Compound  Theory  Remark  Result
GaAs/GaAs0.0625P0.4375Sb0.5 on GaAs(110)  ML-HSE06 with spin–orbit coupling  this method failed a lab check  valence band offset (GaAs relative to GaAs0.0625P0.4375Sb0.5) -0.44 eV
Ga0.8125Al0.1875N/Zn0.8125Mg0.1875O interface, coherently strained to (0001)-oriented ZnO  ML-HSE06 with spin–orbit coupling  this method failed a lab check  valence band offset (Al0.1875Ga0.8125N relative to Mg0.1875Zn0.8125O) 0.04 eV
Al0.0625Ga0.9375Sb/AlAs0.4375Sb0.5625 on In0.375Al0.625As(001)  ML-HSE06 with spin–orbit coupling  this method failed a lab check  valence band offset (Al0.0625Ga0.9375Sb relative to AlAs0.4375Sb0.5625) 0.85 eV
Ga0.8125In0.1875As/AlAs interface, coherently strained to (001)-oriented AlAs0.75Sb0.25  ML-HSE06 with spin–orbit coupling  this method failed a lab check  valence band offset (In0.1875Ga0.8125As relative to AlAs) 0.53 eV
Al0.9375Ga0.0625P/GaAs0.875Sb0.125 on AlP(001)  ML-HSE06 with spin–orbit coupling  this method failed a lab check  valence band offset (Al0.9375Ga0.0625P relative to GaAs0.875Sb0.125) -1.51 eV
GaSb0.875As0.125/GaSb0.4375As0.5625 interface, coherently strained to (001)-oriented GaSb  ML-HSE06 with spin–orbit coupling  this method failed a lab check  valence band offset (GaAs0.125Sb0.875 relative to GaAs0.5625Sb0.4375) 0.07 eV
Zn0.1875Cd0.8125S0.9375Se0.0625/Al0.625Ga0.375As0.5625Sb0.4375 on GaSb(001)  ML-HSE06 with spin–orbit coupling  this method failed a lab check  valence band offset (Zn0.1875Cd0.8125S0.9375Se0.0625 relative to Al0.625Ga0.375As0.5625Sb0.4375) -1.34 eV
In0.3125Ga0.6875As0.375Sb0.625/Cd0.5625Hg0.4375Se interface, coherently strained to (001)-oriented InAs  ML-HSE06 with spin–orbit coupling  this method failed a lab check  valence band offset (In0.3125Ga0.6875As0.375Sb0.625 relative to Hg0.4375Cd0.5625Se) 0.87 eV
Mg0.6875Hg0.3125S/ZnTe0.1875Se0.8125 interface, coherently strained to (001)-oriented GaAs  ML-HSE06 with spin–orbit coupling  this method failed a lab check  valence band offset (Hg0.3125Mg0.6875S relative to ZnSe0.8125Te0.1875) -1.18 eV
In0.375Ga0.625As0.9375Sb0.0625/Hg0.0625Mg0.9375S on GaAs(001)  ML-HSE06 with spin–orbit coupling  this method failed a lab check  valence band offset (In0.375Ga0.625As0.9375Sb0.0625 relative to Hg0.0625Mg0.9375S) 2.45 eV
GaAs/In0.1875Al0.375Ga0.4375As on In0.125Ga0.875As(001)  ML-HSE06 with spin–orbit coupling  this method failed a lab check  valence band offset (GaAs relative to In0.1875Al0.375Ga0.4375As) 0.20 eV
MgSe0.0625S0.9375/GaSb0.25As0.75 interface, coherently strained to (110)-oriented Ge  ML-HSE06 with spin–orbit coupling  this method failed a lab check  valence band offset (MgS0.9375Se0.0625 relative to GaAs0.75Sb0.25) -2.49 eV